Estimates, from a fitted model

# ML-estimated average atomic volume [Å³]; ML-estimated bulk modulus B [GPa]
Al1.96Ga0.04O3: 8.64 245
V2BaH8O10: 10.77 34.0
Cu2Nb2KH3O8F2: 11.73 63
Co29Sc3Si4B10: 10.29 216
Fe3Zr3O10F: 11.34 184
ScMgH4O2F5: 10.27 45.5
tetragonal Cu2Zn2MnAs2N2 (#139): 13.65 96
RuErCa2O6: 12.54 148